Estimated by a model fitted to DFT

With ML-estimated r²SCAN+rVV10, we obtain for trigonal Hf₂N₂S (01-11) on SiO₂ (110) (I-42d) a work of separation of 1.7 J/m².
With ML-estimated r²SCAN+rVV10, we obtain for α-Al (100) on cubic LaMg (110) a work of separation of 2.1 J/m².
Calculations on a Ca (001) coating on rutile-structured SiO₂ (110) with ML-estimated r²SCAN+rVV10 (remark: this method failed a lab check: a work of adhesion's change between two substrates) yield a work of separation of 1.4 J/m².
With ML-estimated r²SCAN+rVV10, we obtain for cubic ZrOS (110) on cubic AlP (100) a work of separation of 1.3 J/m².
With ML-estimated r²SCAN+rVV10, we obtain for Fd-3m HfMo2(110) on Pna21 MgSiN2(010) (remark: this method failed a lab check: work of separation) a work of separation of 2.8 J/m².
Calculations on rutile IrO₂ (101) on orthorhombic BaPdS₂ (010) with ML-estimated r²SCAN+rVV10 (remark: this method failed a lab check: work of separation) yield a work of separation of 1 J/m².
Calculations on Pm-3m ScPt(110) on Pm-3m K3AuO(110) with ML-estimated r²SCAN+rVV10 (remark: this method failed a lab check: work of separation) yield a work of separation of 1.2 J/m².
Calculations on Mo(110) on CaCO3(10−14) (calcite structure) with ML-estimated r²SCAN+rVV10 (remark: this method failed a lab check: a work of adhesion's change between two substrates) yield a work of separation of 1 J/m².
Calculations on rhombohedral MoB₂ (10-14) on monoclinic Ba₂Bi₂O₅ (10-1) with ML-estimated r²SCAN+rVV10 (remark: this method failed a lab check: work of separation) yield a work of separation of 1 J/m².
With ML-estimated r²SCAN+rVV10, we obtain for rutile IrO₂ (100) on orthorhombic CaBr₂ (110) (remark: this method failed a lab check: work of separation) a work of separation of 0.9 J/m².
Calculations on tetragonal AlGaAs₂ (112) [zincblende (110)] on rhombohedral RbLaO₂ (10-14) with ML-estimated r²SCAN+rVV10 yield a work of separation of 0.4 J/m².
With ML-estimated r²SCAN+rVV10, we obtain for cubic BN (110) on trigonal La₂O₂S (0001) a work of separation of 1.7 J/m².
Calculations on orthorhombic Cu₃Sn (021) on bct Pa (110) with ML-estimated r²SCAN+rVV10 yield a work of separation of 3.1 J/m².
With ML-estimated r²SCAN+rVV10, we obtain for Ibam V6Si5(110) on P42/mnm TaO2(100) a work of separation of 2.1 J/m².
Calculations on bcc K (100) on hexagonal NbN (10-11) with ML-estimated r²SCAN+rVV10 yield a work of separation of 0.8 J/m².
Calculations on cubic CoAl (110) on orthorhombic Sr₂Nb₂O₇ (010) with ML-estimated r²SCAN+rVV10 (remark: this method failed a lab check: work of separation) yield a work of separation of 0.9 J/m².